Learned estimates of DFT results for materials that may not exist:

Calculations on non-crystalline niobium zirconium yttrium oxide (Nb0.48Zr0.39Y0.13O2.175) with ML-r2SCAN+rVV10 (remark: a learned potential made the glass) yield a density (d) of 5.05 g/cm3.
Calculations on non-crystalline S-Te-Ta (38 at.% Te and 19 at.% Ta, balance S) with ML-r2SCAN+rVV10 (remark: a learned potential made the glass) yield a density (d) of 5.50 g/cm3.
With ML-r2SCAN+rVV10, we obtain for amorphous Al68Ga15Zr12Y5 oxide (remark: a learned potential made the glass) a density (d) of 3.91 g/cm3.
With ML-r2SCAN+rVV10, we obtain for non-crystalline tantalum hafnium zinc niobium oxide (Ta0.56Hf0.25Zn0.13Nb0.06O2.18) (remark: a learned potential made the glass) a density (d) of 7.76 g/cm3.
With ML-r2SCAN+rVV10, we obtain for non-crystalline Sn-Ti-O (cation ratio Sn:Ti = 65:35) (remark: a learned potential made the glass) a density (d) of 5.74 g/cm3.
Calculations on non-crystalline Sb-Se-Te (36 at.% Se and 25 at.% Te, balance Sb) with ML-r2SCAN+rVV10 (remark: a learned potential made the glass) yield a density (d) of 5.48 g/cm3.
Calculations on non-crystalline tantalum magnesium oxide (Ta0.6Mg0.4O1.9) with ML-r2SCAN+rVV10 (remark: a learned potential made the glass) yield a density (d) of 6.74 g/cm3.
With ML-r2SCAN+rVV10, we obtain for non-crystalline Si-In-Ga (15 at.% In and 13 at.% Ga, balance Si) (remark: a learned potential made the glass) a density (d) of 4.35 g/cm3.
Calculations on a-Fe-Co-Ta-Ga (16 at.% Co, 9 at.% Ta and 8 at.% Ga, balance Fe) with ML-r2SCAN (remark: a learned potential made the glass) yield a density (d) of 9.12 g/cm3.
With ML-r2SCAN+rVV10, we obtain for amorphous Zn89In6Sn5 oxide (remark: a learned potential made the glass) a density (d) of 5.74 g/cm3.
With ML-r2SCAN+rVV10, we obtain for non-crystalline indium hafnium niobium oxide (In0.58Hf0.28Nb0.14O1.78) (remark: a learned potential made the glass) a density (d) of 7.31 g/cm3.
With ML-r2SCAN, we obtain for a-La-Cu-Zr (19 at.% Cu and 10 at.% Zr, balance La) (remark: a learned potential made the glass) a density (d) of 6.41 g/cm3.